Approximate values from a learned model for materials that may not exist:

We ran ML-r²SCAN with HSE06 band edges on Be on Al's site in AlF3 (Cmcm) (in the growth that favours it most) (remark: further charges may be stable) and found that its formation energy with the Fermi level at midgap is 0.13 eV.